formula & symmetry & case & theory & remark & result \\
\hline
glassy AlSiOxNy (Al:Si = 58:42, O:N = 64:36) & - & - & an ML model of a learned potential & - & dens. 2.85 g/cm^3 \\
Rh2WO6 (112) & I4/m & from the bulk band edges & ML-r2SCAN & - & E_vac − E_VBM 6.07 eV \\
cubic cadmium fluoride (111)/fcc copper(100) stack & - & - & ML-r2SCAN+rVV10 & this method failed a lab check & work of separation 1.03 J/m^2 \\
BiCdSbO6 & P312 & (0001) surface & ML-r2SCAN & - & E_vac − E_VBM 7.71 eV \\
SrZr6O2F22 (10-10) & P6_3mc & - & ML-r2SCAN & - & E_vac − E_VBM 8.87 eV \\
ScPS4 & I41/acd & - & ML-r2SCAN & - & estimated band gap 2.14 eV \\
glassy Ge0.28Sb0.35Te0.37 & - & - & ML-r2SCAN+D3 & a learned potential made the glass & ΔEf 0.04 eV atom⁻¹ \\
glassy MgGaScOxNy (Mg:Ga:Sc = 43:35:22, O:N = 70:30) & - & - & an ML model of a learned potential & - & dens. 3.71 g/cm^3 \\